Surrogate-model predictions

surrogate r²SCAN+rVV10 run on Ru(0001) on TiAl-ended Ti3AlN(001) (antiperovskite structure) (remark: this method has passed no lab check, and failed one on pairs that react) finished: separation work = 4.7 J/m2
surrogate r²SCAN+rVV10 run on Pm-3m Sc3InN(100) on P63/mmc MoS2(0001) (remark: this method failed a lab check: work of separation) finished: ideal work of separation (W_sep) = 1.51 J/m2